{"formula": "orthorhombic BaTiO₃ (100)/monoclinic Al₂O₃ (100) junction", "xc": "ML-r2SCAN+rVV10", "remark": "this method failed a lab check", "ideal work of separation [J/m^2]": 1.94}
{"formula": "Pm-3m CoAl(100) on I4/mmm K2MgH4(001)", "xc": "ML-r2SCAN+rVV10", "remark": "this method failed a lab check", "ideal work of separation [J/m^2]": 1.29}